Surrogate-model predictions

ML-HSE06 gives a nearest-neighbor pair of a N interstitial and Hf substituting for Mo in 2H-MoS2 (space group P63/mmc) (remark: shallow levels aren't counted) a position of the 0/-1 level above the VBM of 0.26 eV.
estimated HSE06 gives the Na_Al-V_O pair in alpha-Al2O3 (space group R-3c) (remark: shallow levels aren't counted) a position of the +1/0 level above the VBM of 0.74 eV.
ML-HSE06 predicts that F on O's site next to Nb on Hf's site in baddeleyite-type HfO2 (remark: shallow levels aren't counted) has a ε(+2/+1) referenced to the valence band edge of 3.39 eV.
ML-HSE06 predicts that substitutional carbon on the silicon sublattice paired with a Sn_C substitution in 3C-SiC (remark: shallow levels aren't counted) has a +1/0 thermodynamic level (from VBM) of 0.97 eV.
estimated HSE06 gives the nearest-neighbour configuration of Lu on the Ce sublattice and the Be_Ce substitutional defect in ceria (CeO2) (remark: shallow levels aren't counted) a location of ε(+1/0) above the valence band edge of 0.9 eV.
ML-HSE06 predicts that a V_O vacancy next to a H_i interstitial in alpha-quartz SiO2 (space group P3221) (remark: shallow levels aren't counted) has a transition level for +1/0 relative to the VBM of 5.48 eV.
surrogate HSE06 predicts that As on Zn's site next to interstitial H in zinc-blende ZnSe (remark: shallow levels aren't counted) has a +2/0 charge-state transition energy above the VBM of 0.95 eV.
ML-HSE06 predicts that the As_N-Be_Al pair in wurtzite AlN (space group P63mc) (remark: shallow levels aren't counted) has a +1/0 ionization level above the VBM of 1.56 eV.